Estimates, from a fitted model

Columns: ML-estimated Poisson's ratio; ML-estimated elastic modulus [GPa]
Nb0.8Ta0.2C0.98 is 0.23 482
AuCo3 is 0.33 173
Ba0.9Sr0.1O is 0.29 95
C6Ta23 is 0.29 299
NbNi2 is 0.34 216
CsZr0.72W1.28O6 is 0.28 94
CoCrMn is 0.26 221
ON0.783Br0.087 is 0.29 16.4